Surrogate-model predictions

{"compound": "SiGe, ordered as zinc blende (the real alloy is random)", "system": "complex of an antimony atom occupying a silicon site and a hydrogen interstitial", "method": "ML-HSE06", "reaction energy gain for Sb_Si(+1) + H_i(+1) → Sb_Si–H_i(+2) [eV]": -0.32}
{"compound": "Hf0.5Zr0.5O2 in hafnia's polar orthorhombic form, with Hf and Zr in alternate (001) planes", "system": "Be_Hf-Cd_Hf complex", "method": "estimated HSE06", "binding energy (positive if they attract) (Be_Hf(0) + Cd_Hf(-1) → Be_Hf–Cd_Hf(-1)) [eV]": 1.32}
{"compound": "silicon", "system": "Ni substituting Si and migrating via a Si vacancy in the 0 charge state", "method": "ML-estimated HSE06", "long-range migration barrier [eV]": 1.38}
{"compound": "zinc-blende GaAs", "space_group": "F-43m", "system": "substitutional Zn on the Ga sublattice beside a Ba_Ga substitution", "method": "estimated HSE06", "association energy for Ba_Ga(+1) + Zn_Ga(-1) + h⁺ → Ba_Ga–Zn_Ga(+1) [eV]": 0.49}